Calculated results with some random noise added

1. BN (space group #216), F diffusing interstitially, zinc-blende, singly negative: approximate hybrid DFT (HSE06) (remark: r2SCAN's barrier changed by -0.42 eV from the smaller supercell to the larger, so it may not be converged in the cell's size) migration energy (E_m) for three-dimensional transport 0.98 eV